Values estimated by a neural network for real and hypothetical materials.

Ag3BrCl3 (P2_1/m, monoclinic), Br_i diffusion, path: the easiest; ML-r2SCAN+rVV10 on a learned potential's paths; migration barrier: 0.33 eV
barium magnesium orthosilicate (BaMgSiO4) (Pnma, orthorhombic); ML-DFT-r2SCAN (remark: without LO-TO splitting); ω_max(Γ): 1003 cm⁻¹
TaC on CdTe(001); ML-DFT-r2SCAN; energy per unit interface area: 1.35 J m-2
CeTaNi2GeB2 (P2/m); ML-DFT-HSE06; predicted band gap: 0.00 eV
shimazakiite-4O (dicalcium diborate); ML-r2SCANh; ε(0): 7.4
amorphous SiO2/HfO2 with an oxide layer of 75% U and 25% Be; ML-DFT-r2SCAN (remark: a learned potential made the glass; this method failed a lab check; the HfO2 is largely crystalline); threshold-voltage change (ΔVTH): -0.142 V
GaScAc2O6 (R-3, rhombohedral); ML-DFT-r2SCAN; incompressibility: 169 GPa
single-layer MoTe2/HfN(100) interface; ML-r2SCAN+rVV10 with HSE06 band edges (remark: this method failed a lab check); n-type Schottky barrier: 0.50 eV
PrNa2AtO6 (R-3, rhombohedral); ML-DFT-r2SCAN; effective mass of a hole (m*h): 3.9 m₀
Pd3CuO6 (Cmmm, orthorhombic); ML-DFT-PBEsol; incompressibility: 203 GPa
BiSrO3 (R3); ML-r2SCAN, quasi-harmonic to first order; αV/3 at 300 K (r2SCAN): 8.2 ppm/K
non-crystalline 86Lu2O3-14Nb2O5 (mol%); ML-DFT-r2SCAN (remark: a learned potential made the glass); low-frequency dielectric constant: 16.8